Note: every value here is a machine-learned estimate of the named method's result; none was calculated or measured. Some random noise has been added.

[surrogate r2SCAN] The interfacial dopant segregation energy for interstitial Cr at the plane of contact between Mo (bcc) and Si(110) (remark: an idealized interface) is -2.3 eV.
Within surrogate HSE06, the pairing energy for neutral pair from neutral constituents (isolated defects minus complex) for vanadium on Ga's site next to Y on Ga's site in β-Ga2O3 (C2/m) comes to 0.8 eV.
When a defect pair of a Ca-on-Si substitution and a Cu-on-Si substitution in zinc-blende Si0.5Ge0.5 (F-43m, #216, chemically ordered alloy) is treated with surrogate HSE06, the pairing energy for neutral defects (isolated defects minus complex) is 1.3 eV.
The value we adopt for the surrogate r2SCAN relaxed separation work of an interface holding an amount of O equivalent to 0.43 ML between TiAl(101) and baddeleyite-type HfO2(111) (remark: not checked against measurements) is 0.94 J m-2.
With exchange and correlation described by surrogate r2SCAN+rVV10, the work of separation (relaxed, with the impurity staying on whichever surface gives the lower energy) for a film of Ru(0001) on tungsten carbide-type TaN(10-10) with Cl at a dose of 5.9e14 cm^-2 at the interface (remark: this method has passed no lab check, and failed one on pairs that react) is about 0.4 J m-2.
Entry for the Co(0001)/AlN(10-10) junction incorporating B at a coverage of 0.21 ML (remark: not checked against measurements): surrogate r2SCAN work of adhesion (energy per area to part the interface into relaxed surfaces, leaving the impurity where the energy is lower) = 3.18 J m-2.
When Ti-terminated Ti3AlC2(0001) coated with Ni(111), with an amount of B equivalent to 0.14 ML at the boundary (remark: not checked against measurements) is treated with surrogate r2SCAN, the work of separation (relaxed, with the impurity staying on whichever surface gives the lower energy) is 5.08 J m-2.
For the E_bind (positive if bound) for neutral pair from neutral constituents for a Be_Zn-Sb_Zn pair in zinc telluride (ZnTe), the surrogate HSE06 value is 0.5 eV.
In the surrogate HSE06 description of Zn on W's site next to interstitial Cr in 2H-WSe2 (P63/mmc), the binding energy for neutral pair from neutral constituents (positive = bound) is about 3.67 eV.
At the surrogate r2SCAN level, the segregation energy per atom (most stable interface position minus a position inside the semiconductor) for an extra Cu atom between lattice sites where LaSi2 meets Ge(100) (remark: an idealized interface) is about -2.47 eV.
Estimated association energy for neutral pair from neutral constituents (> 0 is attractive) for interstitial Ni next to interstitial Zr in α-Al2O3 (R-3c) (surrogate HSE06): 1.78 eV.
The table lists the surrogate HSE06 pairing energy for neutral defects (positive = bound) for Mg on In's site next to interstitial Sc in bixbyite In2O3 (Ia-3) as 3.73 eV.
